formula & functional & remark & ρ [g cm⁻³] \\
\hline
HfO2-Ta2O5 glass (molar ratio 87:13) & ML-r2SCAN+rVV10 & a learned potential made the glass & 9.16 \\
amorphous Hf56Fe39Nb5 oxide & ML-r2SCAN+rVV10 & a learned potential made the glass & 7.89 \\
amorphous Si58Ge16Al15Ca11 oxide & ML-r2SCAN+rVV10 & a learned potential made the glass & 2.71 \\
HfO2-P2O5 glass (molar ratio 83.7:16.3) & ML-r2SCAN+rVV10 & a learned potential made the glass & 7.06 \\
Ge32Sb31Se30S7 glass & ML-r2SCAN+rVV10 & a learned potential made the glass & 5.12 \\
Se53As25Sb13Si9 glass & ML-r2SCAN+rVV10 & a learned potential made the glass & 4.39 \\
amorphous Ta58Nb42 oxynitride with 50% N & ML-r2SCAN+rVV10 & a learned potential made the glass & 7.31 \\
melt-quenched amorphous silicon aluminum oxynitride (Si0.66Al0.34O1.447N0.255) & ML-r2SCAN+rVV10 & a learned potential made the glass & 2.60 \\
Si0.88Mg0.12O0.98N0.6 glass & ML-r2SCAN+rVV10 & a learned potential made the glass & 2.69 \\
amorphous Ta51Hf31Y9Nb9 oxide & ML-r2SCAN+rVV10 & a learned potential made the glass & 7.69 \\
SiO2-TiO2-P2O5 glass (molar ratio 54.9:41.5:3.6) & ML-r2SCAN+rVV10 & a learned potential made the glass & 2.70 \\
amorphous Fe43P21Cr19Zr17 & ML-r²SCAN & a learned potential made the glass & 6.60 \\
amorphous Ti58W25Nb17 oxide & ML-r2SCAN+rVV10 & a learned potential made the glass & 4.67 \\
Si0.7B0.21Mg0.09O0.45N0.91 glass & ML-r2SCAN+rVV10 & a learned potential made the glass & 2.72 \\
P2O5-La2O3 glass (molar ratio 71:29) & ML-r2SCAN+rVV10 & a learned potential made the glass & 3.70 \\
amorphous As21Sb19Si5Se55 & ML-r2SCAN+rVV10 & a learned potential made the glass & 4.64 \\
Sb55Se32As13 glass & ML-r2SCAN+rVV10 & a learned potential made the glass & 5.65 \\
W48Zr33B19 glass & ML-r²SCAN & a learned potential made the glass & 12.11 \\
Sr0.63Na0.37O0.33N0.33 glass & ML-r2SCAN+rVV10 & a learned potential made the glass & 3.68 \\
Se54As33S13 glass & ML-r2SCAN+rVV10 & a learned potential made the glass & 4.12 \\
Co61Nb20Hf10Si9 glass & ML-r²SCAN & a learned potential made the glass & 9.44 \\
TiO2/SiO2-doped HfO2 glass (15 mol% TiO2 and 7 mol% SiO2) & ML-r2SCAN+rVV10 & a learned potential made the glass & 8.23 \\
Te74P21Ge5 glass & ML-r2SCAN+rVV10 & a learned potential made the glass & 5.22 \\
GeO2-SnO2-In2O3 glass (molar ratio 48.1:42.6:9.3) & ML-r2SCAN+rVV10 & a learned potential made the glass & 5.63 \\